# A fitted model's guesses for possibly hypothetical materials (not calculations)

ML-HSE06, on the structure from r2SCAN+rVV10 gives BaMg7Mn3Cd7S18 in P1 an ε∞ (HSE06) of 4.52.

ML-HSE predicts that Sr7(SO4)2(OH)10 in P-1 has an estimated electronic band gap of 6.46 eV.

ML-r²SCAN gives Cs2KLa(CO3)2 in Pbcm a G of 18.3 GPa.

ML-r2SCAN+rVV10 gives orthorhombic potassium cuprate(III) (010) with an oP10-CrB4(101) overlayer (remark: this method failed a lab check) a work of separation of 0.43 J m-2.

ML-r²SCAN predicts that a (010) slab of AlRu2P in Cmcm has an adsorption energy of H2O calculated with the r²SCAN functional of -0.57 eV.

ML-HSE predicts that Rh2Mo3O12 in Cmmm has an estimated electronic band gap of 0.83 eV.

ML-r2SCAN+U predicts that Cu2NiO2 in C2/c has an incompressibility of 83 GPa.

ML-r²SCAN gives Au2AgAl in I-4m2 an estimated electronic band gap of 0.00 eV.

ML-HSE06 with spin–orbit coupling gives an InAs1−xPx (x = 0.125)/InxGa1−xAs (x = 0.5) heterostructure on a (001) In0.5Al0.5As substrate (remark: this method failed a lab check) a conduction band lineup (second layer measured from the first layer) of 0.13 eV.

ML-RPBE gives a (010) slab of Zr2CdIn in Cmmm an adsorption energy of atomic hydrogen at the GGA-RPBE level of -0.31 eV.

ML-r2SCAN+rVV10 gives Zn3V2O8 (zinc orthovanadate) in R-3m an average lattice thermal conductivity κL at 300 K without isotope scattering (Boltzmann transport equation, r2SCAN) of 3.6 W/mK.

ML-r²SCAN gives BaBiO(ScO3) in Pnma an orientation-averaged linear expansion coefficient α(300 K) of 11.1 ×10⁻⁶ K⁻¹.

ML-r2SCAN+rVV10 gives a neutral Se vacancy in Nb2Pd3Se8 in Pbam (Se-rich chemical potentials) a formation energy E_f of 2.18 eV.

ML-r2SCAN+rVV10 with HSE06 band edges gives MAX-phase Ti2AlN(0001) on top of tetragonal Ca4Sb2O(001) (remark: this method failed a lab check) an electron injection barrier of -0.16 eV.

ML-r2SCAN+rVV10 gives a stack of two VS2Cl2 monolayers (remark: this method failed a lab check) a work of separation of 0.223 J m-2.

an ML model of a dielectric-dependent hybrid with spin–orbit coupling predicts that PbHf0.5Ti0.5O3/LaScO3 on CaHfO3(001) (remark: this method failed a lab check) has a conduction band lineup (second layer measured from the first layer) of 2.17 eV.

ML-r2SCAN with HSE06's shift gives 35Al2O3·20.8In2O3·33.3SnO2·10.8Ga2O3 glass (remark: a learned potential made the glass; this method failed a lab check) an estimated optical band gap (Tauc) of 3.10 eV.

ML-r²SCAN predicts that the (11-20) surface of CaLaON in R3m has a specific surface energy of 1.06 J m-2.

ML-HSE gives the (001) surface of C9H11NO3S in P21/m (from the bulk band edges) an ionization potential (IP) of 6.29 eV.

ML-r2SCAN+rVV10 gives Cu4Cd3(CO3)4(OH)2 in P21/c an effective mass of electrons of 17.9 m_e.

ML-r2SCAN+rVV10 predicts that Sc2ZnSiGe3P8 in P-1 has an estimated electronic band gap of 0.37 eV.

ML-r²SCAN gives a (211) slab of Sr4SnPbO8 in Pnma (from the bulk band edges) an ionization potential (IP) of 5.29 eV.

ML-r2SCAN+rVV10 predicts that scandium trialuminide (111) in contact with germanium dioxide (100) (rutile type) (remark: this method failed a lab check) has a work of separation of 2.27 J m-2.

ML-HSE predicts that Sb9Te55Se36 glass (remark: a learned potential made the glass) has an estimated band gap excluding tail states of 1.26 eV.